Neural-network predictions for real and hypothetical materials (not calculations):

ML-r2SCAN+rVV10 run on HgRb4As2 (space group #166) finished: predicted min. direct gap (incl. SOC) = 0.9 eV
ML-r2SCAN+rVV10 run on Sr3Sc2Sb4 (space group C2/m) finished: predicted min. direct gap (incl. SOC) = 0.4 eV